# Learned estimates of DFT results for possibly hypothetical materials

Within ML-r2SCAN meta-GGA, the In2AsP(001)/Mg2Au interface is found to have a γ_int of 0.31 J m-2.
Within ML-r²SCAN+rVV10 with HSE06 band edges, I41/a BaMoO4(101) on I-42d CuAlS2(101) is found to have a VBM of BaMoO4 relative to CuAlS2 of -2.81 eV.